Predictions of a model fitted to DFT

orthorhombic BiMg₂O₂(VO₄) in Pnma, orthorhombic | ML-r2SCAN | largest phonon DOS gap: 185 cm⁻¹
orthorhombic cesium manganese iodide in Pnma, orthorhombic | ML-r²SCAN+U+rVV10 | largest phonon DOS gap: 11 cm⁻¹
tetragonal GdAgOS in P4/nmm, tetragonal | ML-r2SCAN | largest phonon DOS gap: 27 cm⁻¹
orthorhombic KNa₂BiO₃ in Pmmn, orthorhombic | ML-r2SCAN | largest phonon DOS gap: 97 cm⁻¹